Machine-learning estimates, not calculations

We ran surrogate hybrid DFT (HSE06) on Ca on Hf's site next to interstitial Mn in HfO2 (Pca21) and found that its binding energy (positive if they attract) (between neutral defects) is 5.44 eV.

When C on Si's site next to interstitial N in α-quartz SiO2 (P3221) is calculated with surrogate hybrid DFT (HSE06), the binding energy (positive if they attract) (C_Si(0) + N_i(0) → C_Si–N_i(0)) is 1.27 eV.